Values estimated by a neural network for known or invented materials:

formula	functional	remark	predicted E_Tauc [eV]
a-HfO2-Al2O3-ZrO2-Y2O3 (21.5 mol% Al2O3, 17.7 mol% ZrO2 and 5.1 mol% Y2O3, balance HfO2)	ML-r²SCAN with HSE06's shift	a learned potential made the glass; this method failed a lab check	5.50
amorphous Ti53Y35Al12 oxynitride with 75% N	ML-r²SCAN with HSE06's shift	a learned potential made the glass; this method failed a lab check	2.94
a-Ta2O5-Al2O3-Nb2O5 (34 mol% Al2O3 and 28 mol% Nb2O5, balance Ta2O5)	ML-r²SCAN with HSE06's shift	a learned potential made the glass; this method failed a lab check	4.47
a-Al26Ge10S42Si22	ML-r²SCAN with HSE06's shift	a learned potential made the glass; this method failed a lab check	1.91
a-Sr0.55Pb0.45O	ML-r²SCAN with HSE06's shift	a learned potential made the glass; this method failed a lab check	2.61
a-Al2O3-SiO2-La2O3 (29.8 mol% Al2O3 and 22.9 mol% La2O3, balance SiO2)	ML-r²SCAN with HSE06's shift	a learned potential made the glass; this method failed a lab check	6.35
a-In53Se47	ML-r²SCAN with HSE06's shift	a learned potential made the glass; this method failed a lab check	0.65
a-Te0.81Si0.19O2	ML-r²SCAN with HSE06's shift	a learned potential made the glass; this method failed a lab check	3.64